# A fitted model's guesses for possibly hypothetical materials (not simulated directly)

ML-r2SCAN+rVV10 run on Sn5PTe4 (Imm2) finished: plasma frequency = 3.6 eV
ML-r²SCAN run on CoRuAs6 (C2/m) finished: plasma frequency = 1.5 eV
ML-r²SCAN run on Ti4AlB6 (Cmmm) finished: plasma energy in r2SCAN = 3.3 eV
ML-r²SCAN run on ScTe3Ir3Pd2 (P4mm) finished: plasma frequency = 3.2 eV
ML-r²SCAN run on SrZnGaCu2 (I4mm) finished: plasma frequency = 5.8 eV
ML-r2SCAN, from the Fermi surface run on CsPt4Ga4 (I4/m) finished: mean plasma frequency = 3.7 eV
ML-r²SCAN run on Ba4MgRh (F-43m) finished: plasma frequency = 1.7 eV
ML-r²SCAN run on CaY2Ag6As6 (I4/mmm) finished: plasma frequency = 3.6 eV
ML-r²SCAN run on NbInGaRu4Pt (P1) finished: plasma frequency = 3.0 eV
ML-r²SCAN run on Tl2MgRh3O8 (P6_3/mmc) finished: plasma frequency = 1.4 eV
ML-r²SCAN run on NbCrAlC (P4_2/m) finished: plasma frequency = 2.0 eV
ML-r²SCAN run on NiRuGa2 (C2221) finished: plasma frequency = 3.0 eV
ML-r2SCAN+rVV10 run on RbZr5Te8 (C2/m) finished: plasma frequency = 1.8 eV
ML-r²SCAN run on Sr2Ni2In (Immm) finished: plasma frequency = 3.6 eV
ML-r²SCAN run on Sr2Li5In4 (Fmmm) finished: plasma frequency = 3.5 eV
ML-r²SCAN run on Mg7Al15In3Ag (P6/mmm) finished: plasma frequency = 5.8 eV
ML-r²SCAN run on Ni12Si3Ge (P4/nbm) finished: plasma frequency = 2.1 eV
ML-r²SCAN run on La2Ni3AlSi4 (P-4m2) finished: plasma frequency = 4.1 eV
ML-r²SCAN run on IrZr2Si2 (P4/mbm) finished: plasma frequency = 2.8 eV
ML-r²SCAN run on Ca2YInGa3CoGe3 (I4/mmm) finished: plasma frequency = 3.2 eV
ML-r²SCAN run on Zr4MnCu3 (P4/mmm) finished: plasma frequency = 3.6 eV
ML-r²SCAN run on Zn2Sc (I4/mmm) finished: plasma frequency = 5.1 eV
ML-r²SCAN run on Fe9Ni3As8N4 (Pm) finished: plasma frequency = 1.7 eV
an ML model of the bands' velocities (r2SCAN, with PBEsol's spin-orbit correction) run on Co3Sn4Te2Au5 (Cmce) finished: plasma energy in r2SCAN = 2.7 eV
ML-r²SCAN run on NiRh4ZnMg2 (P4/mmm) finished: plasma frequency = 5.3 eV
ML-r²SCAN run on TiC (Fm-3m) finished: plasma energy in r2SCAN = 4.0 eV
ML-r²SCAN run on VCoSi7Bi14Mo7 (Fmm2) finished: plasma frequency = 1.9 eV
ML-r²SCAN run on CeSiPt9W2 (R3m) finished: plasma frequency = 2.4 eV
ML-r2SCAN, from the Fermi surface run on BaPdBi (Pmc2_1) finished: mean plasma frequency = 2.2 eV
ML-r²SCAN run on HfZr15Sc2Zn12N6 (P63/mcm) finished: plasma frequency = 1.9 eV
ML-r²SCAN run on TiVBAs (P63mc) finished: plasma frequency = 3.3 eV
ML-r²SCAN run on Ba6Ga5Ni42Ag7Ge7 (R3) finished: plasma frequency = 1.9 eV